Approximate values from a learned model (not simulated directly).

formula  functional  remark  result
cubic boron phosphide (110)/orthorhombic antimony trisulfide (101)  ML-r2SCAN+rVV10 with HSE06 band edges  -  band offset VBM(BP) − VBM(Sb2S3) 0.31 eV
orthorhombic bismuth oxysulfide (110)/tetragonal scandium vanadate (101)  ML-r2SCAN+rVV10 with HSE06 band edges  -  band offset VBM(Bi2O2S) − VBM(ScVO4) 2.08 eV
cubic gallium phosphide (100)/tetragonal germanium dioxide (101)  ML-r2SCAN+rVV10 with HSE06 band edges  -  band offset VBM(GaP) − VBM(GeO2) 2.43 eV
cubic SiGe (110)/orthorhombic strontium zinc oxide (001)  ML-r2SCAN+rVV10 with HSE06 band edges  -  band offset VBM(SiGe) − VBM(SrZnO2) 3.30 eV
Fm-3m MgSe(100) on P-4m2 InGaAs2(100) [zincblende (110)]  ML-r2SCAN+rVV10 with HSE06 band edges  -  band offset VBM(MgSe) − VBM(InGaAs2) -1.23 eV
orthorhombic distrontium silicide (100)/trigonal lanthanum oxysulfide (0001), coincidence cell 2  ML-r2SCAN+rVV10 with HSE06 band edges  -  band offset VBM(Sr2Si) − VBM(La2O2S) 3.04 eV
rock-salt magnesium oxide (100)/zircon-type terbium vanadate (100)  ML-r2SCAN+rVV10 with HSE06 band edges  4f levels left out  band offset VBM(MgO) − VBM(TbVO4) 1.53 eV
cubic cadmium fluoride (110)/orthorhombic strontium carbonate (001)  ML-r2SCAN+rVV10 with HSE06 band edges  -  band offset VBM(CdF2) − VBM(SrCO3) -1.94 eV
F-43m LiZnN(100) on P-62m SrP(10-10)  ML-r2SCAN+rVV10 with HSE06 band edges  -  band offset VBM(LiZnN) − VBM(SrP) -0.45 eV
tetragonal copper gallium diselenide (110)/cubic silicon (111)  ML-r2SCAN+rVV10 with HSE06 band edges  -  band offset VBM(CuGaSe2) − VBM(Si) -0.48 eV
tetragonal AlInP2 (112) [zincblende (110)]/hexagonal magnesium oxide (11-20)  ML-r2SCAN+rVV10 with HSE06 band edges  -  band offset VBM(AlInP2) − VBM(MgO) 2.77 eV
orthorhombic Na3AgO2 (001)/spinel magnesium scandium sulfide (100)  ML-r2SCAN+rVV10 with HSE06 band edges  -  band offset VBM(Na3AgO2) − VBM(MgSc2S4) 1.24 eV
P63/mmc WSe2(0001) on I-42m Cu2HgGeS4(110)  ML-r2SCAN+rVV10 with HSE06 band edges  -  band offset VBM(WSe2) − VBM(Cu2HgGeS4) 0.52 eV
trigonal magnesium chloride (0001)/fluorite thorium dioxide (111)  ML-r2SCAN+rVV10 with HSE06 band edges  -  band offset VBM(MgCl2) − VBM(ThO2) -2.38 eV
Fm-3m NaBr(110) on F-43m ScNiSb(110), fit 3  ML-r2SCAN+rVV10 with HSE06 band edges  -  band offset VBM(NaBr) − VBM(ScNiSb) -4.60 eV
cubic zirconia (111)/β-BaB2O4 (11-20)  ML-r2SCAN+rVV10 with HSE06 band edges  -  band offset VBM(ZrO2) − VBM(BaB2O4) 0.38 eV
cubic rubidium fluoride (100)/tetragonal copper gallium sulfide (110)  ML-r2SCAN+rVV10 with HSE06 band edges  -  band offset VBM(RbF) − VBM(CuGaS2) -2.82 eV
P-3m1 La2O3(01-11) on P4/nmm WO3(001)  ML-r2SCAN+rVV10 with HSE06 band edges  -  band offset VBM(La2O3) − VBM(WO3) 1.34 eV
antifluorite sodium oxide (111)/rhombohedral AgScO2 (01-12)  ML-r2SCAN+rVV10 with HSE06 band edges  -  band offset VBM(Na2O) − VBM(AgScO2) 0.38 eV
orthorhombic indium monosulfide (010)/trigonal germanium dioxide (01-11), coincidence cell 4  ML-r2SCAN+rVV10 with HSE06 band edges  -  band offset VBM(InS) − VBM(GeO2) 3.01 eV
cubic barium fluoride (111)/tetragonal Ca4Sb2O (001)  ML-r2SCAN+rVV10 with HSE06 band edges  -  band offset VBM(BaF2) − VBM(Ca4Sb2O) -6.31 eV
tetragonal zinc germanium arsenide (100)/tetragonal Rb2HgO2 (001)  ML-r2SCAN+rVV10 with HSE06 band edges  -  band offset VBM(ZnGeAs2) − VBM(Rb2HgO2) 0.73 eV
orthorhombic germanium selenide (100)/hexagonal InGaO3 (0001)  ML-r2SCAN+rVV10 with HSE06 band edges  -  band offset VBM(GeSe) − VBM(InGaO3) 3.34 eV
hexagonal boron nitride (0001)/rhombohedral aluminum fluoride (10-14)  ML-r2SCAN+rVV10 with HSE06 band edges  -  band offset VBM(BN) − VBM(AlF3) 6.46 eV